Approximate values from a learned model

| Crystal | Symmetry | Theory | Average sound velocity [km s⁻¹] |
|---|---|---|---|
| SiV4Se4S4 | F-43m | ML-r2SCAN | 3.4 |
| trigonal AuBa2Sn6 | No. 164 | ML-r2SCAN | 1.8 |
| triclinic Ge5MgNpP6Se9 | No. 2 | ML-r2SCAN+rVV10 | 2.0 |
| tetragonal BiIn2Mg3 | No. 123 | ML-r2SCAN | 1.5 |
| orthorhombic GePt2Te | No. 63 | ML-r2SCAN | 1.8 |
| orthorhombic GaTiVZn | No. 25 | ML-r2SCAN | 3.6 |
| monoclinic N4O4Ti6Tl | No. 11 | ML-r2SCAN | 3.3 |
| tetragonal Hg4Ni3PtZn4 | No. 107 | ML-r2SCAN | 1.6 |
| trigonal As4FeMnSc4Se2Zr | No. 164 | ML-r2SCAN | 3.5 |
| hexagonal F6Ga3RbS6Se2 | No. 186 | ML-r2SCAN | 2.2 |
| rhombohedral Mg2Zn7 | No. 166 | ML-r2SCAN | 2.8 |
| Y2Zr12Nb3Ag15 | Pm-3m | ML-r2SCAN | 2.3 |
| GdAgSe2 | P41212 | ML-r2SCAN | 2.0 |
| orthorhombic ErTaZn | No. 62 | ML-r2SCAN | 2.2 |
| trigonal Cu3N2Y9 | No. 164 | ML-r2SCAN | 2.8 |
| hexagonal As3In4Rh6Sc6SiSr | No. 187 | ML-r2SCAN | 2.9 |
| triclinic CrF6Ta | No. 2 | ML-r2SCAN+U | 1.8 |
| La2In | P63/mmc | ML-r2SCAN | 1.9 |
| tetragonal Al2PdSc3 | No. 123 | ML-r2SCAN | 3.6 |
| orthorhombic Ca2Ir2MgTi | No. 38 | ML-r2SCAN | 2.5 |
| Am2O2At | Cmmm | ML-r2SCAN | 1.7 |
| Sc2GeO5 | Cmc21 | ML-r2SCAN | 4.7 |
| tetragonal AlFeGa2 | No. 139 | ML-r2SCAN | 3.5 |
| rhombohedral Ca4Cu2GaZn | No. 166 | ML-r2SCAN | 2.8 |
| Li4HgSe5 | R-3m | ML-r2SCAN+rVV10 | 2.0 |
| monoclinic Cu4Li4MgPa3S12 | No. 15 | ML-r2SCAN | 2.7 |
| tetragonal HfNb2Sn2Zr | No. 107 | ML-r2SCAN | 2.4 |
| tetragonal MgRhRuZr | No. 99 | ML-r2SCAN | 3.3 |
| tetragonal Co5Zn | No. 123 | ML-r2SCAN | 3.4 |
| tetragonal O10RuSbSn2V | No. 119 | ML-r2SCAN+U | 4.3 |
| rhombohedral Ge3Sr4 | No. 166 | ML-r2SCAN+rVV10 | 2.5 |
| orthorhombic Ca2O4Pt | No. 71 | ML-r2SCAN+U | 3.2 |